Estimated by a model fitted to DFT

Calculations on a pair made of an I substitutional and the F interstitial in c-Si with ML-HSE yield a pair binding energy (neutral defects, energy cost of separating the pair) of 1.76 eV.

Calculations on a pair made of Ca at the La position and Ga at the La position in hexagonal La₂O₃ with ML-predicted HSE yield a pair binding energy ((Ca_La–Ga_La)[0] from Ca_La[0] + Ga_La[0], energy cost of separating the pair) of 0.34 eV.

With ML-estimated HSE, we obtain for a pair made of Ti at the Y position and the H interstitial in cubic Y₂O₃ (space group Ia3̄) a pair binding energy (n-type limit, EF = Ec, energy cost of separating the pair) of -0.21 eV.

Calculations on a pair made of Sn at the W position and the N interstitial in 2H-WS₂ (space group P6₃/mmc) with estimated HSE yield a pair binding energy (neutral defects, energy cost of separating the pair) of 1.12 eV.

With ML-HSE, we obtain for a pair made of B at the Al position and In at the Al position in α-Al₂O₃ a pair binding energy ((B_Al–In_Al)[2-] from B_Al[2-] + In_Al[0], energy cost of separating the pair) of 0.99 eV.

Calculations on a pair made of Ca at the In position and Ca at the In position in bixbyite In₂O₃ (space group Ia3̄) with ML-HSE yield a pair binding energy ((Ca_In–Ca_In)[1-] from Ca_In[1-] + Ca_In[0], energy cost of separating the pair) of 0.33 eV.

Calculations on a pair made of In at the Zr position and Mo at the Zr position in monoclinic ZrO₂ with estimated HSE yield a pair binding energy ((In_Zr–Mo_Zr)[2+] from In_Zr[0] + Mo_Zr[2+], energy cost of separating the pair) of 0.21 eV.

With ML-predicted HSE, we obtain for a pair made of N at the O position and N at the O position in monoclinic HfO₂ a pair binding energy ((N_O–N_O)[2+] from N_O[0] + N_O[2+], energy cost of separating the pair) of 3.17 eV.

With ML-estimated HSE, we obtain for a pair made of As at the N position and the F interstitial in alpha-GaN a pair binding energy (neutral defects, energy cost of separating the pair) of 0.71 eV.

Calculations on a pair made of C at the N position and the Li interstitial in h-BN with estimated HSE yield a pair binding energy (neutral defects, energy cost of separating the pair) of 4.42 eV.

With ML-predicted HSE, we obtain for Ge on Si's site next to Li on Si's site in α-quartz SiO2 (space group P3221) a pair binding energy ((Ge_Si–Li_Si)[2-] from Ge_Si[0] + Li_Si[2-], energy cost of separating the pair) of 0.25 eV.

Calculations on a pair made of Ti at the C position and a C self-interstitial in 4H-SiC (space group P6₃mc) with ML-HSE yield a pair binding energy (EF = Ev + Eg/2, energy cost of separating the pair) of 1.36 eV.